A fitted model's guesses for possibly hypothetical materials (not calculations).

* Rb<sub>2</sub>MgHf<sub>2</sub>O<sub>6</sub> [C2/c]: ML-DFT-r2SCAN electron band mass 0.94 mₑ
* Cs3HTe2 [P21/c]: ML-HSE06 with spin-orbit coupling where it matters, over all directions electron band mass 0.42 mₑ
* C<sub>6</sub>H<sub>5</sub>NS<sub>4</sub> [P2<sub>1</sub>/c]: ML-r2SCAN+rVV10 electron band mass 3.8 mₑ
* Mg<sub>29</sub>Zn<sub>8</sub>Sc<sub>2</sub>O<sub>40</sub> [Pmm2]: ML-DFT-r2SCAN electron band mass 0.42 mₑ
* Cs<sub>2</sub>Li<sub>2</sub>RuO<sub>4</sub> [C2/m]: ML-DFT-r2SCAN electron band mass 13.4 mₑ
* Ca2AlRuO6 [C2]: ML-DFT-r2SCAN electron band mass 2.45 mₑ
* PrPuCd<sub>2</sub>Sb<sub>2</sub>O<sub>2</sub> [P4mm]: ML-DFT-r2SCAN electron band mass 11.4 mₑ
* C<sub>13</sub>H<sub>15</sub>FN<sub>2</sub>O<sub>2</sub> [C2/c]: ML-r2SCAN+rVV10 electron band mass 6.0 mₑ
* Rb<sub>2</sub>Zn<sub>2</sub>Be<sub>3</sub>F<sub>12</sub> [P2<sub>1</sub>3]: ML-DFT-r2SCAN electron band mass 0.60 mₑ
* Rb3Na3CdBr8 [R-3m]: ML-r2SCAN+rVV10 electron band mass 0.48 mₑ
* ZnMoTeO<sub>6</sub> [P-31m]: ML-DFT-r2SCAN electron band mass 1.39 mₑ
* La<sub>3</sub>AsTe<sub>3</sub> [R3c]: ML-DFT-r2SCAN electron band mass 0.62 mₑ
* GdHfF<sub>7</sub> [P2<sub>1</sub>]: ML-DFT-r2SCAN electron band mass 23.7 mₑ
* Na<sub>6</sub>BP<sub>15</sub> [P-1]: ML-DFT-r2SCAN electron band mass 1.65 mₑ
* NiTc<sub>2</sub>O<sub>8</sub>·4H<sub>2</sub>O [P-1]: ML-r2SCAN+U+rVV10 electron band mass 8.7 mₑ
* Sr<sub>5</sub>(AsO<sub>4</sub>)<sub>3</sub>F apatite: ML-DFT-r2SCAN electron band mass 0.47 mₑ
* CsRb3Na8Cr4H24 [P-3m1]: ML-DFT-r2SCAN electron band mass 1.22 mₑ
* BaBeSiO<sub>4</sub> [Cm]: ML-DFT-r2SCAN electron band mass 0.53 mₑ
* FrLiCaS<sub>2</sub> [I-4m2]: ML-r2SCAN+rVV10 electron band mass 0.39 mₑ
* Cs<sub>2</sub>Ag<sub>2</sub>ZrSe<sub>4</sub> [P4<sub>2</sub>/mcm]: ML-r2SCAN+rVV10 electron band mass 0.48 mₑ
* Ba<sub>3</sub>Ta<sub>4</sub>O<sub>12</sub>F<sub>2</sub> [R-3m]: ML-DFT-r2SCAN electron band mass 1.03 mₑ
* ordered Ba<sub>0.5</sub>Sr<sub>0.5</sub>S [R-3m]: ML-r2SCAN+rVV10 electron band mass 0.44 mₑ
* Y2AtBr2 [C2/m]: ML-r2SCAN+rVV10 electron band mass 1.58 mₑ
* FeSiNiGeO<sub>6</sub> [C2/c]: ML-r2SCAN+U electron band mass 0.49 mₑ
* Ca16As5P5BrCl [P63/m]: ML-r2SCAN+rVV10 electron band mass 0.81 mₑ
* Ca<sub>2</sub>Mg<sub>7</sub>Mn<sub>21</sub>Fe<sub>2</sub>O<sub>32</sub> [Pmm2]: ML-r2SCAN+U electron band mass 0.42 mₑ
* BiMnWO<sub>6</sub> [C2]: ML-r2SCAN+U electron band mass 2.46 mₑ
* Fr<sub>3</sub>CoO<sub>3</sub> [P2<sub>1</sub>/m]: ML-r2SCAN+U electron band mass 7.1 mₑ
* Sr3CoTaO7 [Aea2]: ML-r2SCAN+U electron band mass 0.58 mₑ
* TaV<sub>3</sub>O<sub>8</sub> [Immm]: ML-r2SCAN+U electron band mass 2.36 mₑ
* Cs2PdS2 [Immm]: ML-r2SCAN+rVV10 electron band mass 1.04 mₑ
* MnCuO3 [R-3]: ML-r2SCAN+U electron band mass 2.39 mₑ